# Values estimated by a neural network for possibly hypothetical materials (not first-principles results)

* Rb2ZnSe2 (Ibam): ML-r²SCAN+rVV10 bulk elastic modulus 23.5 GPa